monolayer WSi2N4 on Sb(0001) / ML-r2SCAN+rVV10 with HSE06 band edges (remark: this method failed a lab check) / electron barrier 1.2 eV